# Learned estimates of DFT results for possibly hypothetical materials

According to ML-r2SCAN+rVV10, the (023) surface plane of titanium diantimonide (TiSb2) in Cmcm, #63 has a surface energy σ of 0.89 J/m2.
According to ML-r2SCAN, Al4Ga4AsP7 in I-42m has an electronic part of the relative permittivity (εel) of 8.4.
According to ML-HSE06, CsKReI6 in Fm-3m, #225 has an estimated band gap of 2.09 eV.
At the ML-r2SCAN+rVV10 level, C3H6N7NaO2 in C2/c, #15 shows a hole effective mass of 9.1 m0.
According to ML-r2SCAN with HSE06 band edges, the N_O defect in Zn2ZrO4 in Cmmm, #65 (remark: further charges may be stable) has an acceptor ionization energy (−/0) of 1.26 eV.
At the ML-r2SCAN level, amorphous Y84Sb16 oxide (remark: a learned potential made the glass) shows an estimated gap with tail states of 3.54 eV.
At the ML-r2SCAN+rVV10 level, BL HfSiSe (remark: this method failed a lab check) shows an interfacial work of separation of 0.437 J/m2.
According to ML-r2SCAN, YMg28ScMn2 in Amm2, #38 has an estimated band gap of 0.00 eV.
According to ML-r2SCAN, ErMnCoB2 in I-4m2, #119 has a bare plasma frequency ωpl of 3.91 eV.
According to ML-r2SCAN+rVV10, BiScCrO7 in P-3 (temperature: 300) has an isotropic average of the lattice thermal conductivity tensor at room temperature without isotopic disorder (phonon Boltzmann equation, r2SCAN meta-GGA) of 3.15 W m⁻¹ K⁻¹.
At the ML model of the study of adsorption in HSE06+D4 (starting from r2SCAN's structures) level, the (10-10) surface of Ba2ZnMoO6 in P31 shows a ΔE_ads of H (HSE06-D4) of -0.74 eV.
At the ML-r2SCAN+rVV10 level, amorphous Sr64B22Si14 oxide (remark: a learned potential made the glass) shows a ρ of 3.98 g/cc.